Predictions of a model fitted to DFT for materials that may not exist:

Task: estimate the ML-r²SCAN result for BaCu5As2 in Immm.
Answer: shear modulus 32.9 GPa